Estimates from a network trained on simulations for materials that may not exist.

ML-r2SCAN+rVV10 with HSE06 band edges run on CdS (112̄0) (P6₃mc)/In₄Se₃ (010) (Pnnm) finished: valence offset (film less substrate) = -1.51 eV
ML-r2SCAN+rVV10 with HSE06 band edges run on BiI₃ (0001) (R3̄)/InS (010) (Pnnm) finished: valence offset (film less substrate) = -0.04 eV
ML-r2SCAN+rVV10 with HSE06 band edges run on CdS (110) (F4̄3m)/Ca₄Sb₂O (001) (I4/mmm) finished: valence offset (film less substrate) = -1.69 eV
ML-r2SCAN+rVV10 with HSE06 band edges run on RuAl₂ (001) (Fddd)/ZrS₂ (0001) (P3̄m1) finished: valence offset (film less substrate) = 1.53 eV
ML-r2SCAN+rVV10 with HSE06 band edges run on MgIn₂S₄ (100) (Fd3̄m)/HfO₂ (010) (Pbca), coincidence cell 2 finished: valence offset (film less substrate) = 1.88 eV
ML-r2SCAN+rVV10 with HSE06 band edges run on ZrO₂ (100) (P4₂/nmc)/YSF (101̄0) (P6₃/mmc), coincidence cell 3 finished: valence offset (film less substrate) = -0.74 eV
ML-r2SCAN+rVV10 with HSE06 band edges run on Ag₄SiO₄ (111) (P4₂/n)/Si (100) (Fd3̄m), coincidence cell 3 finished: valence offset (film less substrate) = -0.87 eV
ML-r2SCAN+rVV10 with HSE06 band edges run on SrF₂ (111) (Fm3̄m)/CaF₂ (110) (Fm3̄m) finished: valence offset (film less substrate) = 0.05 eV